These calculated values have been blurred a little, so none is exact

HfO2 in Pca21, Pd migration by the interstitial mechanism, polar orthorhombic, charge 0 / approximate r2SCAN / long-range migration barrier (along [0 0 1]) 1.13 eV